# Learned estimates of DFT results (not first-principles results)

Nd2Cr2MoO12 [P6_3/m]; ML-r2SCAN+U; effective mass (holes) 10 mₑ